Machine-learning estimates, not calculations

[ML-estimated HSE06] 3C-SiC, B substituting for C next to Ga substituting for C: binding energy (positive if they attract) (B_C(0) + Ga_C(+1) → B_C–Ga_C(+1)) = 1.21 eV